Output of a DFT surrogate for possibly hypothetical materials (not first-principles results).

ML-r²SCAN+rVV10 predicts that Mg$_2$SnO$_4$(001) [Imma] [spinel (100)] with a HfGeTe$_4$(010) overlayer has an interface dipole Δ of 0.14 eV.
ML-r²SCAN+rVV10 predicts that Fm-3m Fe3Si(110) on Pnnm RuAs2(101) has an interface dipole Δ of 0.15 eV.
ML-r²SCAN+rVV10 gives InGaZnO$_4$(11$\bar{2}$0) with a CsICl$_2$(11$\bar{2}$0) overlayer an interface dipole Δ of -0.62 eV.
ML-r²SCAN+rVV10 predicts that Fm-3m Pt(111) on P3121 BaZnO2(0001) has an interface dipole Δ of 1.90 eV.
ML-r²SCAN+rVV10 gives Fm-3m NaCl(110) on F-43m InAs(100) an interface dipole Δ of -0.89 eV.
ML-r²SCAN+rVV10 predicts that SnS$_2$(0001) with a hexagonal CdS(10$\bar{1}$0) overlayer has an interface dipole Δ of 0.37 eV.
ML-r²SCAN+rVV10 predicts that BiOCl(001) with a monoclinic ZrO$_2$(11$\bar{1}$) overlayer has an interface dipole Δ of 0.26 eV.
ML-r²SCAN+rVV10 predicts that P63/mmc MoSe2(0001) on I-42d CuGaSe2(101) has an interface dipole Δ of -0.10 eV.
ML-r²SCAN+rVV10 gives BaAl$_2$Te$_4$(100) with a Ni$_3$Sn$_4$(001) overlayer an interface dipole Δ of 0.21 eV.
ML-r²SCAN+rVV10 predicts that orthorhombic CsPbBr$_3$(010) with a HgF$_2$(110) overlayer has an interface dipole Δ of -0.47 eV.
ML-r²SCAN+rVV10 predicts that InBr(110) with a V$_2$O$_5$(001) overlayer has an interface dipole Δ of 2.29 eV.
ML-r²SCAN+rVV10 predicts that BaMoO$_4$(001) with a NaBiO$_3$(0001) overlayer has an interface dipole Δ of -1.06 eV.